# A fitted model's guesses for materials that may not exist (not calculations)

ML-DFT-r2SCAN run on Pt₃Fe/a-HfSiO₄, with 7 interfacial O atoms per nm² (remark: a learned potential made the glass; this method failed a lab check) finished: effective work function (EWF) = 6.3 eV
ML-DFT-r2SCAN run on Zn₃Au/a-Al₂O₃ (remark: a learned potential made the glass; this method failed a lab check) finished: effective work function (EWF) = 4.0 eV
ML-DFT-r2SCAN run on TlRh on amorphous Al2O3 (remark: a learned potential made the glass; this method failed a lab check) finished: effective work function (EWF) = 4.0 eV
ML-DFT-r2SCAN run on crystalline W₃YN₄/a-ZrO₂ (remark: a learned potential made the glass; this method failed a lab check) finished: effective work function (EWF) = 3.8 eV
ML-DFT-r2SCAN run on crystalline Ti3NiN4 on amorphous HfSiO4 with 7 O/nm² between them (remark: a learned potential made the glass; this method failed a lab check) finished: effective work function (EWF) = 5.7 eV
ML-DFT-r2SCAN run on crystalline Cr/a-HfSiO₄, with 4.5 interfacial O atoms per nm² (remark: a learned potential made the glass; this method failed a lab check) finished: effective work function (EWF) = 4.6 eV
ML-DFT-r2SCAN run on Cr3Pt on amorphous HfO2 with 7 O/nm² between them (remark: a learned potential made the glass; this method failed a lab check) finished: effective work function (EWF) = 4.8 eV
ML-DFT-r2SCAN run on Cr₃Ca/a-Al₂O₃, with 2 interfacial O atoms per nm² (remark: a learned potential made the glass; this method failed a lab check) finished: effective work function (EWF) = 3.3 eV
ML-DFT-r2SCAN run on Au₃Zr/a-Al₂O₃, with 4.5 interfacial O atoms per nm² (remark: a learned potential made the glass; this method failed a lab check) finished: effective work function (EWF) = 5.0 eV
ML-DFT-r2SCAN run on OsRu/a-Al₂O₃ (remark: a learned potential made the glass; this method failed a lab check) finished: effective work function (EWF) = 4.6 eV
ML-DFT-r2SCAN run on IrSr/a-Al₂O₃ (remark: a learned potential made the glass; this method failed a lab check) finished: effective work function (EWF) = 3.3 eV
ML-DFT-r2SCAN run on crystalline Ti3Al on amorphous HfO2 with 7 O/nm² between them (remark: a learned potential made the glass; this method failed a lab check) finished: effective work function (EWF) = 3.7 eV
ML-DFT-r2SCAN run on InTi on amorphous HfO2 (remark: a learned potential made the glass; this method failed a lab check) finished: effective work function (EWF) = 3.7 eV
ML-DFT-r2SCAN run on AuAl/a-SiO₂ (remark: a learned potential made the glass; this method failed a lab check) finished: effective work function (EWF) = 4.2 eV
ML-DFT-r2SCAN run on Ta₃Re/a-HfO₂, with 4.5 interfacial O atoms per nm² (remark: a learned potential made the glass; this method failed a lab check) finished: effective work function (EWF) = 4.0 eV
ML-DFT-r2SCAN run on largely disordered ScV/a-HfSiO₄ (remark: a learned potential made the glass; this method failed a lab check) finished: effective work function (EWF) = 3.7 eV